Estimated by a model fitted to DFT

Calculations on Pd3Te2(010) [Cmcm] grown on Sn(100) [I4_1/amd] with estimated r2SCAN+rVV10 yield a work of separation of 1.72 J/m².